Surrogate-model predictions

Crystal  Space group  System  Method  Result
4H-SiC  -  complex of Pd substituting for Si and a single Mg atom replacing Si at nearest-neighbour separation  ML-predicted HSE06  complex binding energy, Mg_Si(0) + Pd_Si(0) → Mg_Si–Pd_Si(0) 0.56 eV
cubic Sc2O3  Ia-3  Cl_O substitution paired with substitutional nitrogen on the oxygen sublattice  ML-predicted HSE06  binding energy for E_F pinned at the conduction band's bottom -0.02 eV
monoclinic HfO2  -  interstitial H directly beside substitutional Be on the Hf site  surrogate HSE06  binding energy for Be_Hf(0) + H_i(+1) → Be_Hf–H_i(+1) 1.01 eV
bixbyite In2O3  -  W substituting for In beside substitutional Te on the O sublattice  estimated HSE06  binding energy of the pair in charge state +1 0.56 eV
C  Fd-3m  nearest-neighbor pair of a cobalt atom at an interstitial site and magnesium replacing a carbon atom  ML-HSE06  charge-conserving binding energy for Mg_C(0) + Co_i(+1) → Mg_C–Co_i(+1) 2.75 eV
wurtzite GaN  -  Y_Ga substitutional defect and Nb occupying one Ga site on neighbouring sites  estimated HSE06  binding energy (positive if they attract) (Nb_Ga(+2) + Y_Ga(0) → Nb_Ga–Y_Ga(+2)) 0.23 eV
zinc-blende GaSb  F-43m  F interstitial beside Ta at a Ga site  estimated HSE06  equilibrium binding energy at the conduction band's bottom 0.22 eV
tetragonal SrTiO3  -  Ta on Sr's site next to interstitial Fe  ML-predicted HSE06  binding energy for Ta_Sr(+2) + Fe_i(+1) → Ta_Sr–Fe_i(+3) 0.29 eV